Estimates, from a fitted model

# ML-estimated bulk modulus [GPa]; ML-estimated formation enthalpy [eV per atom]; ML-estimated coefficient of linear thermal expansion [10⁻⁶ K⁻¹]
Al5Se7 = 41 -1.18 10.3
K2PtO3 = 68 -1.26 20.1
BaYCaTaO6 = 140 -3.52 8.2
Ta0.2Nb0.8N0.82 = 290 -1.15 6.4
HoRu4Al8 = 150 -0.64 9.6
VSmLi6O7 = 90 -2.58 15.6
Pt5Rh4 = 280 0.00 8.6